Task: estimate the ML-DFT-HSE06 result for Rb4NaZnFeAgF12 (P-1).
Answer: predicted electronic band gap 2.3 eV

Q: What does an ML model of a learned potential give for amorphous Ge27Ga13Te60?
A: The ρ_mass is 5.3 g cm⁻³.

Q: What does ML-DFT-r2SCAN give for AuPd2Pt12Zn3 (I222)?
A: The electron-phonon resistivity at 300 K is 30 μΩ-cm.

Task: estimate the ML-DFT-r2SCAN result for SrAg7In2Si2 (C2/m).
Answer: formation energy from the elements -0.1 eV atom⁻¹

Q: What does ML-r2SCAN+rVV10 give for O7PdTa2 (Pnna)?
A: The hole effective mass is 3 m0.

Q: What does ML-r2SCAN with HSE06's shift give for a-TaBaOx (Ta:Ba = 82:18) (remark: a learned potential made the glass; this method failed a lab check)?
A: The predicted optical gap E_opt from Tauc extrapolation is 4.7 eV.

Q: What does ML-r2SCAN+rVV10 give for C12H12NaO12Tb (C2/c)?
A: The electron effective mass m* is 5 m0.

Task: estimate the ML-r2SCAN+rVV10 with HSE06 band edges result for Ag on Ge's site in Ge2TeSe (R3m) (in the growth that favours it most) (remark: further charges may be stable).
Answer: formation energy for E_F in the middle of the band gap -0.2 eV

Task: estimate the ML-r2SCAN+rVV10 with HSE06 band edges result for the iridium(111)/In4Sn3O12(001) contact, fit 2 (remark: this method failed a lab check).
Answer: n-type Schottky barrier height 0.1 eV

Task: estimate the ML-r2SCAN+rVV10 result for O9P2VZn2 (P-6).
Answer: shear modulus μ 34 GPa

Task: estimate the ML-DFT-r2SCAN result for a neutral carbon vacancy in CLa2N2O2 (P-3m1) (C-rich growth conditions).
Answer: defect formation energy 4.1 eV

Task: estimate the ML-r2SCAN+rVV10 result for Pt2B(0001) grown on strontium hafnate (010) (remark: this method failed a lab check).
Answer: work of separation 1.5 J/m^2

Task: estimate the ML-r2SCAN+rVV10 result for a-Si–Sb–Se (18 at.% Si, 20 at.% Sb and 62 at.% Se) (remark: a learned potential made the glass).
Answer: mass density ρ_m 4.2 g cm⁻³

Task: estimate the ML-r2SCAN with HSE06 band edges result for Al on Ni's site in AgNiAlS3 (P212121) (in the growth that favours it most) (remark: further charges may be stable).
Answer: formation energy for E_F in the middle of the band gap 1.0 eV

Q: What does ML-DFT-r2SCAN give for Ag2F14Rb18S3 (Cc)?
A: The formation energy from the elements is -2.3 eV atom⁻¹.

Q: What does ML-r2SCAN+rVV10 give for 1L palladium diselenide in contact with hafnium nitride (100)?
A: The unrelaxed separation energy per unit area is 3.7 J/m^2.

Q: What does ML-DFT-r2SCAN give for the (10-11) surface of Y2MgCu16 (R3m)?
A: The *OOH adsorption energy ΔE from r2SCAN is 1.9 eV.

Task: estimate the ML-r2SCAN+rVV10 result for a-Nb0.5Ti0.4Ta0.1Ox (remark: a learned potential made the glass).
Answer: modulus of elasticity 88 GPa

Q: What does ML-DFT-HSE06 give for a (11-22)-oriented Cr2GaO12V3 surface (P-6c2) (from the bulk band edges)?
A: The valence band maximum below the vacuum level is 7.9 eV.

Q: What does ML-r2SCAN+U give for AmKO12W4 (P4/mmm)?
A: The incompressibility is 203 GPa.

Task: estimate the ML-DFT-r2SCAN result for the Pt_Pd + Pd_Pt antisite pair in FePd5Pt6 (Cmmm) (charge: 0).
Answer: swap energy ΔE_swap for two nearby atoms 0.0 eV

Q: What does ML-DFT-r2SCAN give for NbTiCu2 (Fm-3m)?
A: The plasma frequency is 4.0 eV.

Q: What does ML-DFT-r2SCAN give for the (11-26) surface of NaNO3 (R-3) (from the bulk band edges)?
A: The valence band maximum below the vacuum level is 6.9 eV.

Q: What does ML-DFT-r2SCAN give for B6CaRa2S12 (P21)?
A: The clamped-ion dielectric permittivity ε(∞) is 4.3.